# A fitted model's guesses for known or invented materials (not first-principles results)

When DySBr (space group P2₁/c) (at 300 K) is calculated with ML-r²SCAN, the κ_lat is 1.9 W/(m K).
When RbPdF₃ (space group C2/m) (at 300 K) is calculated with ML-r²SCAN+U, the κ_lat is 0.9 W/(m K).
We ran ML-r²SCAN+U on Ti₂V₅Fe₃B₄O₂₄ (space group P-1) (at 300 K) and found that its κ_lat is 6 W/(m K).
We ran ML-r²SCAN on Ag₂MgSiS₄ (space group Pmn2₁) (at 300 K) and found that its κ_lat is 1.0 W/(m K).
We ran ML-r²SCAN on YAgSe₂ (space group P2₁/c) (at 300 K) and found that its κ_lat is 1.1 W/(m K).
We ran ML-r²SCAN on NaLi₂AlIn₂O₆ (space group Pnma) (at 300 K) and found that its κ_lat is 5 W/(m K).
We ran ML-r²SCAN on Ho3AlO4F4 (space group Cm) (at 300 K) and found that its κ_lat is 3.2 W/(m K).
We ran ML-r²SCAN+U on Ni₂P₂O₇ (space group P2₁/c) (at 300 K) and found that its κ_lat is 4 W/(m K).
When BaSr₃SnH₁₆Ru₂ (space group R3) (at 300 K) is calculated with ML-r²SCAN, the κ_lat is 2.5 W/(m K).
We ran ML-r²SCAN on Er₆Ni₂S₅O₁₃ (space group P-1) (at 300 K) and found that its κ_lat is 2.3 W/(m K).
We ran ML-r²SCAN on SrSiB₂Te₃O₃ (space group Immm) (at 300 K) and found that its κ_lat is 2.3 W/(m K).
We ran ML-r²SCAN on ZnMn₅S₆ (space group C2/m) (at 300 K) and found that its κ_lat is 2.9 W/(m K).